## amorphous InGeTe (atomic ratio In:Ge:Te = 4:2:94)
ML-r2SCAN+rVV10 results
remark: a learned potential made the glass
formation energy relative to the pure elements: 0.09 eV per atom

## amorphous Nb–La–Ti–O (20.3 at.% Nb, 10.1 at.% La, 1.3 at.% Ti and 68.4 at.% O)
ML-r2SCAN+rVV10 results
remark: a learned potential made the glass
formation energy relative to the pure elements: -3.20 eV per atom

## amorphous GaGeSiS (atomic ratio Ga:Ge:Si:S = 19:18:35:28)
ML-r2SCAN+rVV10 results
remark: a learned potential made the glass
formation energy relative to the pure elements: -0.18 eV per atom

## amorphous InTeSe (atomic ratio In:Te:Se = 15:73:12)
ML-r2SCAN+rVV10 results
remark: a learned potential made the glass
formation energy relative to the pure elements: -0.07 eV per atom

## amorphous Zr82Lu18
ML-DFT (r2SCAN) results
remark: a learned potential made the glass
formation energy relative to the pure elements: 0.11 eV per atom

## amorphous WBP (atomic ratio W:B:P = 34:7:59)
ML-DFT (r2SCAN) results
remark: a learned potential made the glass
formation energy relative to the pure elements: -0.10 eV per atom

## amorphous GeSiTeSe (atomic ratio Ge:Si:Te:Se = 29:31:13:27)
ML-r2SCAN+rVV10 results
remark: a learned potential made the glass
formation energy relative to the pure elements: -0.04 eV per atom

## amorphous Zn51Zr34Ta15 oxide
ML-r2SCAN+rVV10 results
remark: a learned potential made the glass
formation energy relative to the pure elements: -2.70 eV per atom

## amorphous AgWSb (atomic ratio Ag:W:Sb = 44:25:31)
ML-r2SCAN+rVV10 results
remark: a learned potential made the glass
formation energy relative to the pure elements: 0.35 eV per atom

## amorphous Ge₃Se₂
ML-r2SCAN+rVV10 results
remark: a learned potential made the glass
formation energy relative to the pure elements: -0.03 eV per atom

## amorphous AlZrCuPb (atomic ratio Al:Zr:Cu:Pb = 32:31:21:16)
ML-DFT (r2SCAN) results
remark: a learned potential made the glass
formation energy relative to the pure elements: -0.20 eV per atom

## amorphous La–Bi–Hf–O (21.6 at.% La, 13.7 at.% Bi, 3.9 at.% Hf and 60.8 at.% O)
ML-r2SCAN+rVV10 results
remark: a learned potential made the glass
formation energy relative to the pure elements: -2.89 eV per atom

## amorphous Si–Al–Y–O (19.8 at.% Si, 12.6 at.% Al, 3.6 at.% Y and 64 at.% O)
ML-r2SCAN+rVV10 results
remark: a learned potential made the glass
formation energy relative to the pure elements: -3.12 eV per atom

## amorphous Si–W–Ba–Ga–O (16.7 at.% Si, 9 at.% W, 3.8 at.% Ba, 2.6 at.% Ga and 67.9 at.% O)
ML-r2SCAN+rVV10 results
remark: a learned potential made the glass
formation energy relative to the pure elements: -2.69 eV per atom

## amorphous Ca–Te–Si–O (25.5 at.% Ca, 8.4 at.% Te, 7.9 at.% Si and 58.2 at.% O)
ML-r2SCAN+rVV10 results
remark: a learned potential made the glass
formation energy relative to the pure elements: -2.80 eV per atom

## amorphous Ta–Nb–La–Al–O (12 at.% Ta, 10.8 at.% Nb, 4.3 at.% La, 3.7 at.% Al and 69.1 at.% O)
ML-r2SCAN+rVV10 results
remark: a learned potential made the glass
formation energy relative to the pure elements: -3.09 eV per atom